Approximate values from a learned model for materials that may not exist.

Compound & Theory & Remark & Density (d) [g/cc] \\
\hline
melt-quenched amorphous (Nb$_{2}$O$_{5}$)$_{0.379}$(HfO$_{2}$)$_{0.621}$ & ML-r²SCAN+rVV10 & a learned potential made the glass & 6.32 \\
melt-quenched amorphous As$_{17}$Se$_{83}$ & ML-r²SCAN+rVV10 & a learned potential made the glass & 4.28 \\
amorphous Ca34In30Ga19Al17 oxide & ML-r²SCAN+rVV10 & a learned potential made the glass & 4.65 \\
a-Mg$_{50}$Ni$_{32}$Mo$_{18}$ & ML-r2SCAN & a learned potential made the glass & 4.86 \\
melt-quenched amorphous Ge$_{22}$Si$_{8}$Te$_{42}$Se$_{28}$ & ML-r²SCAN+rVV10 & a learned potential made the glass & 4.72 \\
melt-quenched amorphous Ge$_{15}$Sb$_{38}$P$_{13}$Se$_{34}$ & ML-r²SCAN+rVV10 & a learned potential made the glass & 5.13 \\
melt-quenched amorphous (La$_{2}$O$_{3}$)$_{0.72}$(B$_{2}$O$_{3}$)$_{0.19}$(Nb$_{2}$O$_{5}$)$_{0.09}$ & ML-r²SCAN+rVV10 & a learned potential made the glass & 5.75 \\
melt-quenched amorphous (Ta$_{2}$O$_{5}$)$_{0.545}$(Bi$_{2}$O$_{3}$)$_{0.241}$(WO$_{3}$)$_{0.214}$ & ML-r²SCAN+rVV10 & a learned potential made the glass & 7.68 \\